Properties predicted by machine learning (not calculations)

Q: What does ML-r2SCAN meta-GGA give for Ga2AsP(001) covered by TiCu2Al?
A: The interfacial energy σ is 0.8 J/m².